Machine-learning estimates, not calculations

Calculations on the Ru7B3(0001)/La2GeI2(0001) interface with estimated r2SCAN+rVV10 (remark: this method failed a lab check: work of separation) yield a work of separation of 0.9 J/m². With estimated r2SCAN+rVV10, we obtain for I41/amd WB(001) on P4/nmm LaSF(001) (remark: this method failed a lab check: work of separation) a work of separation of 1 J/m². Calculations on the ruthenium aluminide (100)/yttrium platinum antimonide (100) interface with estimated r2SCAN+rVV10 (remark: this method failed a lab check: work of separation) yield a work of separation of 3.3 J/m². With estimated r2SCAN+rVV10, we obtain for the yttrium monosilicide (010)/aluminum(111) interface a work of separation of 1.8 J/m². With estimated r2SCAN+rVV10, we obtain for the A15 tungsten(110)/indium oxyfluoride (101) interface (remark: this method failed a lab check: work of separation) a work of separation of 2.6 J/m². Calculations on the molybdenum diphosphide (010)/Ag3Sn(001) interface with estimated r2SCAN+rVV10 yield a work of separation of 1.4 J/m². With estimated r2SCAN+rVV10, we obtain for bismuth(0001) deposited on magnesium fluoride (100) (remark: this method failed a lab check: a work of adhesion's change between two substrates) a work of separation of 0.2 J/m². With estimated r2SCAN+rVV10, we obtain for the PtSb(10-10)/Zr2Ni(101) interface a work of separation of 3.1 J/m². With estimated r2SCAN+rVV10, we obtain for the zirconium(10-10)/calcium dialuminate (110) interface (remark: this method failed a lab check: work of separation) a work of separation of 2.3 J/m². With estimated r2SCAN+rVV10, we obtain for Pbca HfO2(010) on P41212 SiO2(001) a work of separation of 3.5 J/m². Calculations on the ScPt3(111)/holmium(0001) interface with estimated r2SCAN+rVV10 yield a work of separation of 4 J/m². Calculations on R-3m PtCoO2(0001) on Cmcm NiB(111) with estimated r2SCAN+rVV10 yield a work of separation of 5.4 J/m². Calculations on the Mo3Te4(10-11)/ZrRu(110) interface with estimated r2SCAN+rVV10 yield a work of separation of 2.2 J/m². With estimated r2SCAN+rVV10, we obtain for the Ta2GaC(0001)/lead(100) interface a work of separation of 2.6 J/m². Calculations on P63/mmc Ti3Al(0001) on Pnna BiTaO4(010) with estimated r2SCAN+rVV10 (remark: this method failed a lab check: work of separation) yield a work of separation of 2 J/m². With estimated r2SCAN+rVV10, we obtain for the YAg(110)/V3B4(001) interface a work of separation of 3.3 J/m².